Estimates, from a fitted model

Table. ML-estimated bulk modulus [gigapascals].
rhombohedral LuGdO$_{3}$ (R$\bar{3}$c, No. 167) | 154
Ba0.92Ni4Sb7.52Sn4.48 | 82
PdBr$_{4}$ | 14.6
cubic AgPd$_{4}$P$_{12}$ (Im$\bar{3}$, No. 204) | 110
Rb2LiB3N4 | 47.8
H6SrN4O4 | 22.0
Zr2Ni3Sn5 | 113
Na4PbO3 | 40.0
RbCaI3 | 13.8
CdYbCaSi$_{5}$N$_{9}$ | 176
Fe$_{2}$Sm$_{2}$CaO$_{7}$ | 164
Bi$_{2}$H | 37.4
Ga$_{6}$Sr$_{4}$O$_{13}$ | 87
V$_{3}$AgNi$_{3}$H$_{2}$O$_{12}$ | 101
Fe1.05Te0.96Se0.04 | 34.2
Li3Ca8H3I4O21 | 57
BeGeAs$_{2}$ | 78
Fe$_{1.96}$Mg$_{0.04}$SiO$_{4}$ | 142
Cu$_{2}$ZnSiF$_{10}$ | 47.4
Bi$_{3}$KSe$_{5}$ | 32.9
BaLuCu$_{0.05}$Co$_{3.95}$O$_{7}$ | 113
CrLi$_{3}$C$_{6}$N$_{6}$ | 21.6
cubic Dy$_{1.96}$Ho$_{0.04}$O$_{3}$ (Ia$\bar{3}$, No. 206) | 148
Cs2CoO2 | 28.9
Bi$_{2}$AgCl$_{7}$ | 27.0
Ga$_{12}$MgYb$_{3}$ | 66
CeO | 131
Pd$_{2}$Cr$_{3}$N | 207
CoNaH$_{4}$SO$_{6}$Cl | 37.5
Mg$_{8}$Si$_{3}$Se$_{2}$S$_{12}$ | 59
orthorhombic MgLiF$_{3}$ (Pnma, No. 62) | 85
Na2Li2SiO4 | 69